Neural-network predictions for real and hypothetical materials

Calculations on Ca2YVO6 in Cmc2_1, #36 with ML-r2SCAN+U yield a crystallographic density D_x of 3.63 g/cm3.